Machine-learning estimates, not calculations

surrogate HSE06 predicts that As substituting for C immediately neighbouring an interstitial Li atom in C [Fd-3m] has a binding energy (positive if they attract) (As_C(+1) + Li_i(-1) → As_C–Li_i(0)) of 3.27 eV. surrogate HSE06 gives a C_i interstitial paired with an extra, interstitial Na atom in cubic Sc2O3 [Ia-3] a pair binding energy (C_i(0) + Na_i(+1) → C_i–Na_i(+1)) of 0.34 eV. estimated r2SCAN predicts that Sn interstitial in the 0 charge state in GaN (wurtzite) has a migration enthalpy of 1.37 eV. estimated HSE06 predicts that Lu occupying one Al site in the first coordination shell of Cl at a site normally held by As in zinc-blende AlAs has an energy gain upon Cl_As(+1) + Lu_Al(0) → Cl_As–Lu_Al(+1) of 0.55 eV. ML-HSE06 predicts that interstitial sodium paired with an oxygen interstitial in HfO2 [Pca21] has a fixed-charge binding energy (q = +2) of -0.03 eV. ML-predicted HSE06 predicts that a N atom occupying an O site next to Na substituting for La in A-La2O3 has a complex binding energy for total charge +2 of 2.08 eV. estimated HSE06 gives the Ti_Ga-Cl_i complex in zinc-blende GaAs a complex binding energy for total charge +1 of 0.55 eV. ML-r2SCAN gives mobile interstitial Ti with charge +2 in silicon a migration enthalpy of 1.58 eV.